Estimates, from a fitted model

# ML-estimated shear modulus [GPa]; ML-estimated highest zone-centre phonon frequency [cm⁻¹]
FeGa₂.₈₉Si₀.₁₁, 71 356
Co₈Cr₅, 100 306
RuTc, 170 200
BeSb₄Sn₂Zn (I-4), 27 473
Pb₃I₁.₈Br₀.₂O₂, 13 480
CdF₃Na, 23 450
Ti₃Si₀.₅₉Ge₀.₄₁C₂, 130 682
Ca₃Ge₂P₃.₆As₀.₄, 36 385
AlGeMo, 100 390
FeGaPb2, 25 195
Bi₂Co₂Ge₂O₁₂W, 42 915
Al₂CaDy₂O₇, 110 757
Ba₀.₉₂Ni₄Sb₁₀.₄Si₁.₆, 43 316
MoNV, 160 629
NbS₄Sm, 31 414
BiMgO₄, 67 702
C₄MgPTa₆, 140 696
Ti₂AlC₀.₇N₀.₃, 120 664
B2Ba2O7Pb, 32 1211
MoN₂Zn, 130 795
Os₀.₈₅Rh₀.₁₅ (P6₃/mmc), 250 230
NbV₂, 40 344
Cs₀.₆₅Rb₀.₃₅O₁.₈₇, 6.3 1127
AlNiTa₂, 80 355
Fe₀.₉₃Ni₀.₀₇, 71 314
InTi, 59 238
F₄GdLi, 33 464
Mn₀.₇Sb₀.₃O₂, 110 773
Cl₅CrK₂, 9 352
Mn₀.₉Cr₀.₁, 72 310
BO₃Pr, 55 1273
Ti₃Si₀.₂₉Ge₀.₇₁C₂, 130 680